Surrogate-model predictions for materials that may not exist:

compound	symmetry	functional	absorptive part of the interband relative permittivity at 0.5 eV
Pd₂ZrHf	Pmc2₁	ML-r2SCAN meta-GGA	69